Estimates from a network trained on simulations for materials that may not exist (not simulated directly)

[ML-r2SCAN+rVV10 with HSE06 band edges] monolayer SnS on Al(111) (remark: this method failed a lab check): Schottky barrier to the conduction band = 0.8 eV
[ML-r2SCAN+rVV10 with HSE06 band edges] tetragonal TiAlN2(001) [rock salt (100)]/tetragonal LuVO4(100) interface (remark: this method failed a lab check): Schottky barrier to the conduction band = 0.4 eV
[ML-HSE06+SOC] interface of Zn0.625Mg0.375S0.125Te0.875 with Cd0.9375Zn0.0625Se, pseudomorphic on ZnTe(001) (remark: this method failed a lab check): CBM of the second layer relative to the first layer = -1.3 eV
[ML-r2SCAN+rVV10] orthorhombic MgP2Rb2Zn [Ibam]: electron effective mass = 0.3 mₑ
[ML-r2SCAN+rVV10] monoclinic GeO3Pd [Cm]: estimated bandgap = 0.9 eV
[ML-r2SCAN+rVV10] melt-quenched amorphous Nb0.42Al0.35La0.23O1.92 (remark: a learned potential made the glass): ΔEf = -3.2 eV/atom
[ML-r²SCAN] tetragonal CaLa2Mg5 [I4/mmm], neutral vacant Ca site (Va_Ca), Ca-rich regime: formation energy E_f = 1.5 eV
[ML-r²SCAN] CaCoB6O8(OH)6·3H2O [P2/c]: effective hole mass = 22 mₑ
[an ML model of a learned potential] melt-quenched amorphous Ca0.69Te0.31OxNy (N/(N+O) = 0.39): density ρ = 3.9 g cm⁻³
[ML-r2SCAN with hybrid band edges] 3C-SiC covered by amorphous Si0.8Al0.2O1.9 (remark: a learned potential made the glass; this method failed a lab check): CBM of the insulator relative to the semiconductor = 3.5 eV
[ML-r2SCAN with HSE06 band edges] ScPd/Ga2AsP(001) stack (remark: this method failed a lab check): Schottky barrier to the conduction band = 0.8 eV
[ML-r2SCAN+rVV10 with HSE06 band edges] Fm-3m TiN(100) on P4mm PbTiO3(100) (remark: this method failed a lab check): Schottky barrier to the conduction band = 0.2 eV
[ML-r2SCAN with HSE06 band edges] TaNi3/c-BN(110) stack (remark: this method failed a lab check): Schottky barrier to the conduction band = 3.0 eV
[ML-r2SCAN+rVV10] orthorhombic AuFr5Se10Zn [Fmm2]: effective hole mass = 3 mₑ
[ML-r2SCAN+rVV10] film of cubic CuCl(110) on tetragonal CoPt(001), coincidence cell 2 (remark: this method failed a lab check): interface separation energy = 1.8 J m-2
[ML-r²SCAN] melt-quenched amorphous Zn0.83Ga0.17O1.085 (remark: a learned potential made the glass): DC dielectric constant = 12
[ML-r²SCAN] orthorhombic AgAu6Cu4Pd [Pmmm]: B0 = 154 GPa
[ML-HSE06+SOC] GaSb/In0.1875Al0.8125As on GaAs0.1875Sb0.8125(001) (remark: this method failed a lab check): CBM of the second layer relative to the first layer = -0.1 eV
[ML-r2SCAN+rVV10] melt-quenched amorphous B0.46Al0.43P0.11O1.61 (remark: a learned potential made the glass): density ρ = 2.4 g cm⁻³
[ML-r2SCAN+rVV10] monoclinic AsBr7Cd2Xe3 [P2/m]: heat of formation = -0.6 eV/atom
[ML-r²SCAN] triclinic B3BaPt6 [P1]: estimated bandgap = 0.0 eV
[ML-r²SCAN] monoclinic AgPt2Y2Zn [Cm]: B0 = 108 GPa
[ML-r²SCAN] tetragonal Al2LiTi [I4/mmm]: B0 = 81 GPa
[ML-r²SCAN] amorphous Ti51La49 oxynitride with 35% N (remark: a learned potential made the glass): DC dielectric constant = 28